I41/amd Sn(101) on Fm-3m PrH2(111) was studied in ML-r²SCAN+rVV10 (remark: this method failed a lab check), where its work of separation (WoS) equals 1.41 J m⁻². Fm-3m Li2Se(111) on Aea2 Si2CN4(100) was studied in ML-r²SCAN+rVV10 (remark: this method failed a lab check), where its work of separation (WoS) equals 0.73 J m⁻². Within ML-r²SCAN+rVV10, tetragonal CuGaSe2(101) with a cubic Si(110) overlayer (remark: this method failed a lab check) is found to have a work of separation (WoS) of 1.50 J m⁻². Within ML-r²SCAN+rVV10, cubic YP(100) with an orthorhombic Mo2C(111) overlayer (remark: this method failed a lab check) is found to have a work of separation (WoS) of 2.54 J m⁻². Within ML-r²SCAN+rVV10, cubic LiI(100) with a tetragonal Cu2CdSiTe4(001) overlayer (remark: this method failed a lab check) is found to have a work of separation (WoS) of 0.31 J m⁻². Within ML-r²SCAN+rVV10, cubic CdF2(110) with a tetragonal LaOF(100) overlayer (remark: this method failed a lab check) is found to have a work of separation (WoS) of 1.68 J m⁻². Within ML-r²SCAN+rVV10, tetragonal Ba2ZrO4(110) with a cubic YH2(111) overlayer (remark: this method failed a lab check) is found to have a work of separation (WoS) of 1.10 J m⁻². Within ML-r²SCAN+rVV10, rhombohedral KYS2(0001) with a tetragonal TaO2(100) overlayer (remark: this method failed a lab check) is found to have a work of separation (WoS) of 0.33 J m⁻².